ML estimates for real and hypothetical materials (not calculations).

[ML-r2SCAN meta-GGA] ZnW/SiO₂ interface (remark: a learned potential made the glass; this method failed a lab check): effective metal work function = 4.01 eV
[ML-r2SCAN meta-GGA] BaRu/HfO₂ interface (remark: a learned potential made the glass; this method failed a lab check): effective metal work function = 3.30 eV